{"compound": "TmTl(111)/Cu2HgSiTe4(001)", "method": "ML-r2SCAN+rVV10 with HSE06 band edges", "remark": "this method failed a lab check; 4f levels left out", "n-SBH [eV]": 0.43}
{"compound": "amorphous Ge11As5Se70Hf14", "method": "ML-r2SCAN with HSE06's shift", "remark": "a learned potential made the glass; this method failed a lab check", "predicted Tauc gap energy E_T [eV]": 1.73}
{"compound": "triclinic HfZrO4(001) [baddeleyite (001)] on SnWO4(010)", "method": "ML-r2SCAN+rVV10", "remark": "this method failed a lab check", "work of separation W_sep [J m⁻²]": 0.72}
{"compound": "Ba4V4Zn4NiRu5", "space_group": "P-4", "method": "ML-r2SCAN meta-GGA", "predicted bandgap [eV]": 0.00}
{"compound": "Pd8SiIn2", "space_group": "C2/m", "method": "ML-r2SCAN meta-GGA", "plasma frequency ω_p [eV]": 4.96}
{"compound": "Ba3PbSe4", "space_group": "Cmcm", "system": "(0 1 0)-oriented surface", "method": "ML-r2SCAN+rVV10", "ionization potential [eV]": 4.26}
{"compound": "C7H7BrOS", "space_group": "P2_12_12_1", "system": "(1 2 0)-oriented surface", "method": "ML-r2SCAN meta-GGA", "ionization potential [eV]": 5.59}
{"compound": "Mg3Sb2(10-11) deposited on tetragonal BaTiO3(100)", "method": "ML-r2SCAN+rVV10 with HSE06 band edges", "E_v(film) - E_v(substrate) [eV]": 3.57}
{"compound": "ZnO/AlxGa1−xN (x = 0.375) heterostructure, (0001) orientation, at the in-plane lattice constant of Mg0.125Zn0.875O", "method": "ML-HSE06 + SOC", "remark": "this method failed a lab check", "E_v(first layer) - E_v(second layer) [eV]": 0.23}
{"compound": "Mo(110)/Cu2SnS3(010)", "method": "ML-r2SCAN+rVV10 with HSE06 band edges", "remark": "this method failed a lab check", "n-SBH [eV]": -0.16}
{"compound": "MgAu2GeS4", "space_group": "I-42m", "system": "Cl_S", "method": "ML-HSE06 hybrid DFT", "remark": "further charges may be stable", "(+/0) level relative to the valence band maximum [eV]": 1.07}
{"compound": "L21 Co2FeAl", "system": "(1 1 1)-oriented surface", "method": "ML-BEEF-vdW, on RPBE's structures", "E_ads(H) from BEEF-vdW [eV]": -0.57}